Read every value below as a machine-learned estimate of what the stated method would give, not as a calculation or measurement. Some random noise has been added.

The ML-DFT (r2SCAN) result for the interface segregation energy (lowest-energy interface site minus semiconductor bulk site) of the Sc (hcp)/Ge(100) heterointerface hosting Al substituting for Ge (remark: an idealized interface) is about -0.94 eV.
Note that the ML-DFT (r2SCAN) dopant segregation energy for the Ag_i defect located at the Si(100)/TaIr3 boundary (remark: an idealized interface) is -1.57 eV.
The ML-hybrid DFT (HSE06) functional places the binding energy (energy released on pairing) for neutral pair from neutral constituents for V_Zn–Nb_i in ZnO at about 8.0 eV.
Here the binding energy (positive if they attract) (between neutral defects) for the P–Li complex (P_Si–Liᵢ) in zinc-blende SiGe (modeled as an ordered alloy) is given by ML-hybrid DFT (HSE06) as 0.6 eV.
Result for an interstitial W atom at the buried interface of W-covered Si(110) (remark: an idealized interface), ML-DFT (r2SCAN) level, bulk-to-interface transfer energy (dopant energy at the best interface site minus that in the semiconductor): about -1.9 eV.
If ML-hybrid DFT (HSE06) is used for the O–Cr complex (O(Ge)–Cr(Ge)) in α-Ge, the resulting pair binding energy for neutral defects (isolated defects minus complex) is 2.3 eV.
The ML-DFT (r2SCAN) data give the work of separation (relaxed, with the impurity staying on whichever surface gives the lower energy) for the interface between Sn(100) and FeB-structured TiSi(210) containing 1.0e15 O atoms per square centimetre (remark: not checked against measurements) as 0.5 J/m^2.
We consider the Zn/SiGe(100) heterointerface hosting one S atom in an interstitial position (remark: an idealized interface), for which the ML-DFT (r2SCAN) segregation energy per dopant atom is -2.80 eV.
The ML-hybrid DFT (HSE06) data give the complex binding energy (energy released on pairing) for neutral defects for substitutional tin on the hafnium site neighboring a hafnium monovacancy in m-hafnium(IV) oxide as about -0.4 eV.
If you need the energy of segregation (dopant at the optimal interface site minus dopant in the semiconductor) for S substituting for Si at the Si(111) face beneath a layer of PtGe (remark: an idealized interface), ML-DFT (r2SCAN) gives -1.50 eV.
Method: ML-hybrid DFT (HSE06); property: complex binding energy for neutral pair from neutral constituents (positive if bound); structure: a Cu–Ag defect pair (Cuᵢ–Ag_Sc) in C-type O₃Sc₂; value: about 5.4 eV.
Our ML-hybrid DFT (HSE06) estimate of the binding energy of the complex (neutral pair from neutral constituents, energy released on pairing) for Se_Ge-Mn_Ge in diamond-cubic Ge (Fd-3m) is 1.8 eV.
Going by ML-DFT (r2SCAN), the relaxed separation energy per unit area for Sn(100) on rutile-structured SnO2(101) with H at 9.2 atoms per nm² between them (remark: not checked against measurements) should be 0.1 J/m^2.
